About these data: all values are estimated by a machine-learned model of the named method and are neither calculated nor measured. Some random noise has been added.

For reference, the ML-predicted HSE full dissociation energy (cost of separating the cluster into a vacancy and individual dopants, all neutral) for a monovacancy with one Bi and one B substituted in its first shell in Si-I is 2.56 eV.
System: the Br_Si–C_Si complex in diamond cubic Si; functional: ML-predicted HSE; complex binding energy (isolated defects minus complex) for neutral pair from neutral constituents: about 1.38 eV.
Density functional theory with ML-predicted HSE puts the binding energy (positive if they attract) (between neutral defects) for Cr on Si's site next to interstitial C in diamond cubic Si (Fd-3m) at 2.7 eV.
Q: What is the ML-predicted HSE binding energy of the complex (positive means attraction) for neutral defects for substitutional Ge adjacent to substitutional Mg (Ge_Si–Mg_Si) in silicon-I? A: 0.4 eV.
We consider Hf on Ge's site next to interstitial Fe in zinc-blende SiGe (F-43m, an ordered alloy), for which the ML-predicted HSE binding energy of the complex (energy cost of separating the pair) for neutral pair from neutral constituents is about 1.8 eV.
For a single P atom replacing Si at an interface site in the WGe2/Si(001) stack (remark: an idealized interface), the segregation energy (best interface site versus semiconductor bulk, negative values favour pile-up) expected from ML-predicted r²SCAN is -0.5 eV.
The entry for Ni$_\text{Ge}$–W$_\text{Si}$ in zinc-blende Si$_{0.5}$Ge$_{0.5}$ (F$\bar{4}$3m, cubic, ordered alloy structure) records the ML-predicted HSE pairing energy for neutral defects (positive if bound) as 0.90 eV.
Next is a substitutional Co dopant paired with a substitutional vanadium dopant in Si-I, where ML-predicted HSE puts the binding energy (positive if they attract) (between neutral defects) at 2.4 eV.
Within the ML-predicted r²SCAN approximation, the relaxed separation energy per unit area for the Sn(100)/α-cristobalite-type SiO2(111) stack with 0.42 ML of F between the layers (remark: not checked against measurements) takes the value about 0.3 J m-2.
ML-predicted HSE puts the association energy for neutral pair from neutral constituents (positive if bound) for a complex of a hydrogen interstitial defect and a sodium interstitial defect (Hᵢ–Naᵢ) in diamond cubic Si at 1.3 eV.
Applied to an interstitial W atom sitting between the a-PrYO3 film and the Ge(001) surface (remark: an idealized interface; a learned potential made the glass), ML-predicted r²SCAN gives the dopant segregation energy (best interface site relative to the semiconductor interior, negative if the interface is preferred) as -3.83 eV.
